Surrogate-model predictions

Within ML-predicted r2SCAN+rVV10, SiO2(100) (I-42d)/CdSnAs2(110) (I-42d) is found to have a work of separation (WoS) of 1.42 J/m^2.